Surrogate-model predictions

hexagonal Ru(0001) with a hexagonal YCu$_{5}$(11$\bar{2}$1) overlayer by estimated r²SCAN+rVV10 -> work per unit area to separate the interface into two free surfaces 3.87 J m⁻²
rhombohedral RbLaSe$_{2}$(10$\bar{1}$4) with a trigonal ZrSe$_{2}$(0001) overlayer by estimated r²SCAN+rVV10 -> work per unit area to separate the interface into two free surfaces 0.35 J m⁻²
cubic TiC(100) with a tetragonal TaP(001) overlayer by estimated r²SCAN+rVV10 -> work per unit area to separate the interface into two free surfaces 3.63 J m⁻²
rock-salt TbN(100) with a tetragonal ThOS(001) overlayer by estimated r²SCAN+rVV10 -> work per unit area to separate the interface into two free surfaces 0.59 J m⁻²
rhombohedral RbLuS$_{2}$(0001) with a monoclinic LuTaO$_{4}$(010) overlayer by estimated r²SCAN+rVV10 -> work per unit area to separate the interface into two free surfaces 0.34 J m⁻²
orthorhombic Ba$_{3}$P$_{4}$(010) with a hexagonal TaS$_{2}$(0001) overlayer by estimated r²SCAN+rVV10 (remark: this method failed a lab check: work of separation) -> work per unit area to separate the interface into two free surfaces 1.12 J m⁻²
P63/mmc Hf(10-11) on I4/m Ti5Te4(110) by estimated r²SCAN+rVV10 -> work per unit area to separate the interface into two free surfaces 2.27 J m⁻²
I4/mmm In(110) on Cmcm YSi(010) by estimated r²SCAN+rVV10 -> work per unit area to separate the interface into two free surfaces 1.53 J m⁻²
orthorhombic AlInN$_{2}$(100) [wurtzite (11-20)] with a fcc Pt(110) overlayer by estimated r²SCAN+rVV10 (remark: this method failed a lab check: work of separation) -> work per unit area to separate the interface into two free surfaces 2.8 J m⁻²
hexagonal HfB$_{2}$(11$\bar{2}$0) with a rhombohedral Sb(0001) overlayer by estimated r²SCAN+rVV10 -> work per unit area to separate the interface into two free surfaces 1.47 J m⁻²
Hf-terminated orthorhombic perovskite-type SrHfO$_{3}$(010)–Pt(111) interface by estimated r²SCAN+rVV10 (remark: this method failed a lab check: a work of adhesion's change between two substrates) -> reversible work per unit area to separate the interface into two free surfaces 1.53 J m⁻²
orthorhombic BaSiO$_{3}$(001) with a cubic ScAs(100) overlayer by estimated r²SCAN+rVV10 (remark: this method failed a lab check: work of separation) -> work per unit area to separate the interface into two free surfaces 0.78 J m⁻²
trigonal Sb$_{2}$Te(0001) with a cubic Pd$_{3}$Sn(111) overlayer by estimated r²SCAN+rVV10 -> work per unit area to separate the interface into two free surfaces 1.31 J m⁻²
hcp Er(10$\bar{1}$0) with a tetragonal Hf$_{2}$Ge(101) overlayer by estimated r²SCAN+rVV10 -> work per unit area to separate the interface into two free surfaces 2.75 J m⁻²
HfO$_{2}$(210) (polar orthorhombic hafnia type)–Ba(110) interface by estimated r²SCAN+rVV10 (remark: this method failed a lab check: a work of adhesion's change between two substrates) -> reversible work per unit area to separate the interface into two free surfaces 1.33 J m⁻²
P4/mmm PdHg(101) on P63/mmc TiSe(10-10) by estimated r²SCAN+rVV10 -> work per unit area to separate the interface into two free surfaces 1.11 J m⁻²
Fdd2 Ba3P4(110) on P63mc InN(11-20) by estimated r²SCAN+rVV10 -> work per unit area to separate the interface into two free surfaces 1.13 J m⁻²
hexagonal WC(10$\bar{1}$0) with an orthorhombic CrB(111) overlayer by estimated r²SCAN+rVV10 -> work per unit area to separate the interface into two free surfaces 4.54 J m⁻²
cubic Rb$_{3}$AuO(110) with a cubic HfRu(110) overlayer by estimated r²SCAN+rVV10 (remark: this method failed a lab check: work of separation) -> work per unit area to separate the interface into two free surfaces 1.54 J m⁻²
bcc Mo(110) with a cubic HfC(100) overlayer by estimated r²SCAN+rVV10 -> work per unit area to separate the interface into two free surfaces 3.55 J m⁻²
sinoite-type Si$_{2}$N$_{2}$O(110)–NiAl(110) interface by estimated r²SCAN+rVV10 (remark: this method failed its lab check) -> reversible work per unit area to separate the interface into two free surfaces 1.65 J m⁻²
tetragonal YSi$_{2}$(001) with a hexagonal NbB$_{2}$(0001) overlayer by estimated r²SCAN+rVV10 -> work per unit area to separate the interface into two free surfaces 4.35 J m⁻²
tetragonal AgYTe$_{2}$(100) with a tetragonal Ta$_{2}$Se(001) overlayer by estimated r²SCAN+rVV10 (remark: this method failed a lab check: work of separation) -> work per unit area to separate the interface into two free surfaces 0.29 J m⁻²
cubic SrCl$_{2}$(111) with a hexagonal Pm(0001) overlayer by estimated r²SCAN+rVV10 (remark: this method failed a lab check: work of separation) -> work per unit area to separate the interface into two free surfaces 0.54 J m⁻²
cubic TiCoSb(100) with a tetragonal MgSiAs$_{2}$(001) overlayer by estimated r²SCAN+rVV10 -> work per unit area to separate the interface into two free surfaces 2.26 J m⁻²
tetragonal Ta$_{5}$Ge$_{3}$(110) with a fcc Au(111) overlayer by estimated r²SCAN+rVV10 -> work per unit area to separate the interface into two free surfaces 3.45 J m⁻²
γ′-Cu$_{3}$Al(100) with a hexagonal Be(10$\bar{1}$0) overlayer by estimated r²SCAN+rVV10 -> work per unit area to separate the interface into two free surfaces 3.31 J m⁻²
cubic Cs$_{2}$PbCl$_{6}$(110) with an orthorhombic LaRh(010) overlayer by estimated r²SCAN+rVV10 (remark: this method failed a lab check: work of separation) -> work per unit area to separate the interface into two free surfaces 2.15 J m⁻²
fluorite-type NiSi$_{2}$(110) with a trigonal Ta$_{2}$C(0001) overlayer by estimated r²SCAN+rVV10 -> work per unit area to separate the interface into two free surfaces 4.32 J m⁻²
orthorhombic YFeO$_{3}$(001) with a CsCl-type PrHg(110) overlayer by estimated r²SCAN+rVV10 (remark: this method failed a lab check: work of separation) -> work per unit area to separate the interface into two free surfaces 2.28 J m⁻²
tetragonal Zr$_{3}$GeO$_{8}$(001) with a cubic LuRh$_{2}$(100) overlayer by estimated r²SCAN+rVV10 (remark: this method failed a lab check: work of separation) -> work per unit area to separate the interface into two free surfaces 2.75 J m⁻²
cubic Cu$_{3}$Au(111) with a hexagonal Ti$_{2}$AlC(0001) overlayer by estimated r²SCAN+rVV10 -> work per unit area to separate the interface into two free surfaces 4.12 J m⁻²